All results below come from a machine-learned surrogate that estimates what the named method would give; none is a calculation or measurement. Some random noise has been added.

What does surrogate r²SCAN give for the work of separation (relaxed separated slabs minus the joined interface, per unit area, with the impurity on its preferred side) of a layer of Nb (110) on a substrate of SrO-ended SrTiO₃ (001) (cubic perovskite type) with 1.1e15 Mg atoms per square centimetre sandwiched between them (remark: not checked against measurements)? 0.9 J/m2.
At the surrogate HSE06 level, the binding energy (positive if they attract) (between neutral defects) for the S$_{i}$–Mn$_{B}$ pair in cubic BAs (F$\bar{4}$3m) is 2.0 eV.
Density functional theory with surrogate HSE06 puts the binding energy (positive if they attract) (between neutral defects) for a Cu–S defect pair (Cu_i–S_i) in tetragonal SrTiO3 (I4/mcm) at 2.4 eV.
In surrogate HSE06, the binding energy of the complex for neutral defects (positive if bound) associated with Mn_Mg–Na_Mg in magnesium oxide (MgO) is 4.7 eV.
In the case of a calcium–chromium defect pair (Ca_Si–Cr_Ge) in zinc-blende Si0.5Ge0.5 (F-43m, no. 216, long-range-ordered alloy), the binding energy (positive if they attract) (between neutral defects) from surrogate HSE06 is 2.17 eV.
When Cu (111) on ZrN (110) (rock salt type) with S at an areal density of 6.8 nm^-2 trapped beneath the film (remark: not checked against measurements) is treated with surrogate r²SCAN, the interfacial work of separation is 1.3 J/m2.
With exchange and correlation described by surrogate r²SCAN, the work of separation for the Ti (0001)/LaScO₃ (010) (orthorhombic perovskite type) interface with 11.2 atoms of O per square nanometre (remark: not checked against measurements) is 2.0 J/m2.
Result for interstitial N at the interface of Hf₄CuSi₄ on Si (001) (remark: an idealized interface), surrogate r²SCAN level, segregation energy: -2.8 eV.
Question: For interstitial Hf next to interstitial Mo in monoclinic ZrO2 (P21/c), what is the pair binding energy (neutral defects, positive if bound) in surrogate HSE06? Answer: -0.1 eV.
For CaO (001) (rock salt type) coated with Cu (111), with S at 11.3 atoms per nm² at the boundary (remark: not checked against measurements), the work of separation (relaxed, with the impurity staying on whichever surface gives the lower energy) expected from surrogate r²SCAN is about 0.62 J/m2.
